These calculated values have been blurred a little, so none is exact

[approximate HSE06] wurtzite gallium nitride (No. 186), lithium-manganese pair (Li_i–Mn_Ga): binding energy (positive if they attract) (Mn_Ga(+1) + Li_i(+1) → Mn_Ga–Li_i(+2)) = -0.2 eV
[approximate HSE06] monoclinic ZrO2 (P21/c), Sc on Zr's site next to Si on Zr's site (remark: the host may rearrange around Sc_Zr–Si_Zr(+2); the host may rearrange around Sc_Zr(+1)): binding energy (positive if they attract) (Fermi level at the host's own trapped hole's level) = 0.18 eV
[approximate HSE06] monoclinic hafnium oxide, tin-nitrogen pair (Sn_Hf–N_O): binding energy (positive if they attract) (Fermi level at mid-gap) = -0.27 eV
[approximate HSE06] 4H-silicon carbide (No. 186), chlorine-carbon pair (Cl_C–C_Si) (remark: C_Si–Cl_C can rearrange into a lower defect): binding energy (positive if they attract) (C_Si(0) + Cl_C(+2) → C_Si–Cl_C(+2)) = 2.26 eV